# ML estimates for known or invented materials (not simulated directly)

YScAl2O6 (Pmn21)
functional: ML-hybrid DFT (HSE06)
remark: without LO-TO splitting
highest zone-center phonon: 755 cm⁻¹

Ni8Cu2Sn (C2/m)
functional: ML-DFT (r2SCAN)
plasma frequency: 4.17 eV

FeIn2SiSe6 (#15)
functional: ML-r2SCAN+rVV10
bulk modulus: 36.7 GPa

AcOBr (actinium oxybromide) (#62)
functional: ML-DFT (r2SCAN)
remark: without LO-TO splitting
highest zone-center phonon: 445 cm⁻¹

amorphous Si13.2Hf12.5Y9.1O65.2
functional: ML-r2SCAN with HSE06's shift
remark: a learned potential made the glass; this method failed a lab check
predicted Tauc gap: 5.97 eV

Fr2InAsP6H2O20 (#176)
functional: ML-DFT (r2SCAN)
electron effective mass: 1.01 electron masses

LaTi7N8 (#225)
functional: ML-DFT (r2SCAN)
predicted band gap: 0.00 eV

Dy4O4(AlO3)Cl (P-62c)
functional: ML-DFT (r2SCAN)
electron effective mass: 0.66 electron masses

amorphous In27.1Sn6.2Ga5.4O61.2
functional: ML-r2SCAN+rVV10
remark: a learned potential made the glass
Young's modulus: 113 GPa

TaSi2 contact on Ge (111)
functional: ML-DFT (r2SCAN)
interface energy: 1.66 J/m²

KRb3Pd6S8 (#12), temp. 300 K
functional: ML-r2SCAN+rVV10
isotopically pure lattice thermal conductivity: 1.36 W/(m K)

NaC2H(010) (#57)
functional: ML-DFT (r2SCAN)
work function: 2.42 eV